ML-r2SCAN+rVV10 predicts that Cd(0001) bonded to Ti₂N(101) (remark: this method failed a lab check) has an ideal work of separation (W_sep) of 2.17 J m⁻².
ML-r2SCAN+rVV10 predicts that Nb(110) bonded to diamond-type C(111) (remark: this method failed a lab check) has an ideal work of separation (W_sep) of 2.93 J m⁻².
ML-r2SCAN+rVV10 gives Sb(0001) bonded to Si-terminated Mo₅Si₃(110) (remark: this method failed a lab check) an ideal work of separation (W_sep) of 0.96 J m⁻².
ML-r2SCAN+rVV10 gives Cu(111) bonded to BeO(112̄0) (remark: this method failed a lab check) an ideal work of separation (W_sep) of 0.64 J m⁻².